A fitted model's guesses for materials that may not exist.

[ML-r²SCAN+rVV10] melt-quenched amorphous SiBN (atomic ratio Si:B:N = 64:8:28, 2.589 g/cm3) (remark: a learned potential made the glass): Young modulus = 157 GPa
[ML-DFT (r2SCAN)] rhombohedral Th6Ti6Au2S3O8 [R-3m, #166], (10-17)-oriented surface: surface formation energy = 1.2 J/m^2
[ML-DFT (r2SCAN)] monoclinic RbSUO6(NO3) [P21/c, #14]: electron effective mass m* = 38 m_0
[ML-r²SCAN with HSE06 band edges] chalcopyrite silver aluminum telluride, Al(Ag) center (remark: further charges may be stable): charge-state transition level (+1/0) referenced to the VBM = 1.2 eV
[ML-DFT (r2SCAN)] melt-quenched amorphous silicon aluminum strontium oxide (Al/(Si+Al+Sr) = 0.18, Sr/(Si+Al+Sr) = 0.17) (remark: a learned potential made the glass): formation energy = -3.1 eV per atom
[ML-DFT (r2SCAN)] cubic zirconium monogermanide [Fm-3m, #225], (100)-oriented surface: work function φ = 4.4 eV
[ML-r²SCAN+rVV10] rhombohedral Co2Ge3Te3 [R-3, #148]: formation enthalpy = -0.2 eV per atom
[ML-DFT (r2SCAN)] SrTaIn [Pnma]: formation enthalpy = 0.0 eV per atom
[ML-DFT-PBEsol] orthorhombic Th3CoNi2N6 [Imm2, #44], (100)-oriented surface: work function φ = 3.5 eV
[ML-DFT (r2SCAN)] Li10B14O25Br2 [F23] (remark: without LO-TO splitting): ω_max(Γ) = 1328 cm^-1
[an ML model of a dielectric-dependent hybrid+SOC] interface of β-Al0.75In0.5Ga0.75O3 with β-AlIn0.25Ga0.75O3, pseudomorphic on β-In0.5Ga1.5O3(001) (remark: this method failed a lab check): VBO (β-Al0.75In0.5Ga0.75O3 − β-AlIn0.25Ga0.75O3) = 0.1 eV
[ML-hybrid DFT (HSE06)] TeO3 [P-421m]: predicted energy band gap = 2.2 eV
[ML-DFT (r2SCAN)] rhombohedral BiY3Te2 [R-3m, #166]: formation enthalpy = -1.4 eV per atom
[ML-DFT (r2SCAN)] amorphous As40Zn39In21 oxide (remark: a learned potential made the glass): static k value = 12
[ML-DFT (r2SCAN)] rhombohedral Lu2Fe3Al [R-3m, #166], (10-17)-oriented surface: surface formation energy = 1.8 J/m^2
[ML-r²SCAN+rVV10] BiPtO4 [F222]: predicted energy band gap = 0.0 eV